Estimated by a model fitted to DFT

CuAu-I ordered InGaAs2 (P-4m2), Sn substituting for Ga in the first coordination shell of the Be interstitial, an ordered alloy
functional: ML-estimated HSE06
charge-neutral pair binding energy: -0.13 eV

bixbyite In2O3 (Ia-3), Ca-on-In substitution with P at a site normally held by O as its nearest neighbour
functional: surrogate HSE06
complex binding energy for total charge +2: 1.76 eV

zinc-blende InP, Be on In's site next to interstitial Cu
functional: ML-predicted HSE06
binding energy when E_F lies at the conduction band's bottom: 0.55 eV

α-quartz SiO2, C_Si-Fe_i complex
functional: ML-HSE06
defect-pair binding energy for C_Si(-2) + Fe_i(0) → C_Si–Fe_i(-2): 2.2 eV

polar orthorhombic HfO2, mobile interstitial Pd in the +2 charge state
functional: surrogate r2SCAN
migration enthalpy: 2.23 eV

hafnon, HfSiO4, F substituting for O directly beside a single Mg atom replacing Hf
functional: estimated HSE06
binding energy (positive if they attract) (F_O(-1) + Mg_Hf(-2) → F_O–Mg_Hf(-3)): -0.52 eV

wurtzite GaN (P63mc), vacancy of Ga next to interstitial O
functional: surrogate HSE06
remark: shallow levels aren't counted
thermodynamic charge transition level (+1/0) from the valence band: 1.02 eV

4H-SiC, substitutional B on the Si site next to interstitial F
functional: ML-estimated HSE06
remark: shallow levels aren't counted
E(0/-2) − E_VBM: 2.16 eV